## RuO₂(101) (rutile type) covered by Pd(001)
ML-r²SCAN+rVV10 results
remark: this method failed a lab check
work of separation: 2.20 J m-2

## bismuth triselenide [C2/m, #12], Mg-for-Bi substitution, at the chemical potential limit most favorable to the defect
ML-r²SCAN+rVV10 with HSE06 band edges results
remark: further charges may be stable
defect formation energy with EF halfway between the VBM and CBM: 0.63 eV

## RhNbPt₂ [P2₁/c, #14]
ML-r²SCAN+rVV10 results
unscreened plasma frequency: 2.57 eV

## film of Fm3̄m HfN(100) on Pnma YF₃(010)
ML-r²SCAN+rVV10 results
remark: this method failed a lab check
work of separation: 0.83 J m-2

## CaCu₂Ni₂HgSe₆ [P3̄m1, #164]
ML-HSE results
estimated energy gap: 0.00 eV

## non-crystalline Y₀.₆₉Al₀.₂₂Zr₀.₀₉O₀.₆₀₃N₀.₆₂₈
ML-r²SCAN+rVV10 results
remark: a learned potential made the glass
energy of formation: -2.58 eV/atom

## OsO₂(101) (rutile type) covered by Rh(001)
ML-r²SCAN+rVV10 results
remark: this method failed a lab check
work of separation: 3.03 J m-2

## In₀.₃₁₂₅Al₀.₆₈₇₅As/In₀.₈₁₂₅Ga₀.₁₈₇₅As heterojunction, strained to Si (001)
ML-HSE06 + spin-orbit coupling results
remark: this method failed a lab check
valence band offset ΔEv (positive if lower in In₀.₈₁₂₅Ga₀.₁₈₇₅As): -0.48 eV

## amorphous As75Si25 oxide
ML-r²SCAN+rVV10 results
remark: a learned potential made the glass
energy of formation: -1.86 eV/atom

## amorphous ZrO₂/Ga₃Co interface
ML-r²SCAN results
remark: a learned potential made the glass; this method failed a lab check
effective gate work function φm,eff: 3.91 eV

## Hf-terminated HfB₂(0001) (aluminium diboride type) covered by Pd(111)
ML-r²SCAN+rVV10 results
remark: this method failed a lab check
work of separation: 5.66 J m-2

## Si₀.₅Ge₀.₅/Al₀.₅₆₂₅Ga₀.₄₃₇₅As heterojunction, strained to Si₀.₃₇₅Ge₀.₆₂₅ (001)
ML-HSE06 + spin-orbit coupling results
remark: this method failed a lab check
valence band offset ΔEv (positive if lower in Al₀.₅₆₂₅Ga₀.₄₃₇₅As): 0.42 eV